Sb(0001) on PbWO4(001) (scheelite structure); ML-r2SCAN+rVV10 (remark: this method failed a lab check); work of separation: 0.29 J/m²
NaTaO3(120) covered by Fe(110); ML-r2SCAN+rVV10 (remark: this method failed a lab check); work of separation: 1.42 J/m²
Y2O3(110) covered by Na(110); ML-r2SCAN+rVV10 (remark: this method failed a lab check); work of separation: 0.64 J/m²
C49-type TiSi2(010) covered by Fe(110); ML-r2SCAN+rVV10 (remark: this method failed a lab check); work of separation: 3.92 J/m²
NbC(001) covered by Al3Sc(111); ML-r2SCAN+rVV10 (remark: this method failed a lab check); work of separation: 1.93 J/m²
LaB6(111) covered by Ir(111); ML-r2SCAN+rVV10 (remark: this method failed a lab check); work of separation: 3.07 J/m²
WSi2(001) covered by AgMg(110); ML-r2SCAN+rVV10 (remark: this method failed a lab check); work of separation: 2.27 J/m²
NiGe(111) covered by Ru(0001); ML-r2SCAN+rVV10 (remark: this method failed a lab check); work of separation: 3.73 J/m²
corundum-type Ga2O3(11−20) covered by Tl(0001); ML-r2SCAN+rVV10 (remark: this method failed a lab check); work of separation: 0.61 J/m²
ZnF2(100) covered by Zn(0001); ML-r2SCAN+rVV10 (remark: this method failed a lab check); work of separation: 0.31 J/m²
Ni(111) on LaInO3(010) (orthorhombic perovskite structure); ML-r2SCAN+rVV10 (remark: this method failed a lab check); work of separation: 2.31 J/m²
PdSi(011) covered by W(110); ML-r2SCAN+rVV10 (remark: this method failed a lab check); work of separation: 3.88 J/m²
Co(0001) on CoSi(110) (FeSi structure); ML-r2SCAN+rVV10 (remark: this method failed a lab check); work of separation: 3.74 J/m²
AlN(10−10) covered by Ta(110); ML-r2SCAN+rVV10 (remark: this method failed a lab check); work of separation: 3.13 J/m²
TiC(110) covered by Au(001); ML-r2SCAN+rVV10 (remark: this method failed a lab check); work of separation: 2.89 J/m²
Ga(010) on Li-ended LiAlO2(101) (γ-LiAlO2 structure); ML-r2SCAN+rVV10 (remark: this method failed a lab check); work of separation: 0.61 J/m²
KMgF3(110) covered by Re(0001); ML-r2SCAN+rVV10 (remark: this method failed a lab check); work of separation: 0.64 J/m²
baddeleyite-type ZrO2(−111) covered by CoAl(110); ML-r2SCAN+rVV10 (remark: this method failed a lab check); work of separation: 1.35 J/m²
ZnWO4(010) covered by Al3Sc(111); ML-r2SCAN+rVV10 (remark: this method failed a lab check); work of separation: 1.16 J/m²
Li-terminated LiAlO2(101) covered by Ag(001); ML-r2SCAN+rVV10 (remark: this method failed a lab check); work of separation: 0.55 J/m²
graphite-type C(0001) covered by CuAu(101); ML-r2SCAN+rVV10 (remark: this method failed a lab check); work of separation: 0.47 J/m²
C-terminated W2C(110) covered by Sb(0001); ML-r2SCAN+rVV10 (remark: this method failed a lab check); work of separation: 1.05 J/m²
Pd(111) on La2O3(0001) (A-type sesquioxide structure); ML-r2SCAN+rVV10 (remark: this method failed a lab check); work of separation: 1.29 J/m²
Ti-terminated Ti2SC(0001) covered by Co(0001); ML-r2SCAN+rVV10 (remark: this method failed a lab check); work of separation: 4.74 J/m²